Machine-learning estimates, not calculations

| crystal | functional | remark | work of interfacial separation [J/m2] |
|---|---|---|---|
| cubic ScS(100) on cubic Rb$_3$AuO(110) | surrogate r²SCAN+rVV10 | this method failed a lab check: work of separation | 0.81 |
| rhombohedral Bi$_2$Te$_3$(0001) on trigonal Nd$_2$O$_2$Se(0001) | surrogate r²SCAN+rVV10 | - | 0.42 |
| hexagonal Y$_5$Si$_3$(10-10) on tetragonal La$_2$BiO$_2$(103) | surrogate r²SCAN+rVV10 | - | 1.73 |
| cubic Mg$_2$Si(110) on rhombohedral RbLaO$_2$(10-14) | surrogate r²SCAN+rVV10 | - | 0.77 |
| trigonal MgI$_2$(0001) on rhombohedral Sr$_2$NI(0001) | surrogate r²SCAN+rVV10 | - | 0.14 |
| P4/nmm HfSiS(001) on R-3m BaGeF6(11-20) | surrogate r²SCAN+rVV10 | this method failed a lab check: work of separation | 0.4 |
| monoclinic NbSe$_3$(10-1) on cubic Rh$_2$P(111) | surrogate r²SCAN+rVV10 | - | 0.97 |
| hexagonal Ru(10-10) on rhombohedral LiPb(01-12) | surrogate r²SCAN+rVV10 | - | 2.63 |